These calculated values have been blurred a little, so none is exact

At the approximate r2SCAN level, migration of interstitial sulfur in Cu2O in Pn-3m (cuprite, charge 0, unpaired electrons: 2) shows a hopping barrier for long-range diffusion (in all three dimensions) of 0.89 eV.